Estimates, from a fitted model

ML-estimated thermal expansion coefficient α of Hf₀.₆₄Ge₀.₃₆O₂ is 4.1 10⁻⁶/K at RT.